Within ML-r²SCAN+U, Ba₂InPaO₆ (space group R-3, no. 148) is found to have a shear modulus of 56 GPa.

Li₃PdO₄·8H₂O (space group P1, no. 1) was studied in ML-r²SCAN+rVV10 (remark: without LO-TO splitting), where its highest zone-center phonon equals 3775 cm-1.